monolayer MoTe2 in contact with Ag(110) was studied in ML-r2SCAN+rVV10, where its unrelaxed work of separation equals 0.80 J/m².

Within ML-r2SCAN+rVV10, monolayer WSSe (S side down) in contact with V(110) is found to have a unrelaxed work of separation of 1.90 J/m².

Within ML-r2SCAN+rVV10, monolayer WS2 on RhTe2 is found to have a unrelaxed work of separation of 0.30 J/m².

Within ML-r2SCAN+rVV10, monolayer Bi2Te3 in contact with Td-MoTe2 is found to have a unrelaxed work of separation of 0.25 J/m².

monolayer Bi2Te3 in contact with Ga(010) was studied in ML-r2SCAN+rVV10, where its unrelaxed work of separation equals 0.71 J/m².

Within ML-r2SCAN+rVV10, monolayer Sb2Te3 in contact with NbSe2 is found to have a unrelaxed work of separation of 0.31 J/m².

monolayer PtSe2 on MoSi2(110) was studied in ML-r2SCAN+rVV10, where its unrelaxed work of separation equals 1.13 J/m².

monolayer InSe in contact with RuO2(110) was studied in ML-r2SCAN+rVV10, where its unrelaxed work of separation equals 0.35 J/m².

Within ML-r2SCAN+rVV10, monolayer antimonene in contact with Ir(110) is found to have a unrelaxed work of separation of 3.72 J/m².

monolayer BiOI in contact with NbN(100) was studied in ML-r2SCAN+rVV10, where its unrelaxed work of separation equals 0.69 J/m².

monolayer SnS on Rh(100) was studied in ML-r2SCAN+rVV10, where its unrelaxed work of separation equals 3.02 J/m².

monolayer Bi2Se3 on Co(0001) was studied in ML-r2SCAN+rVV10, where its unrelaxed work of separation equals 1.94 J/m².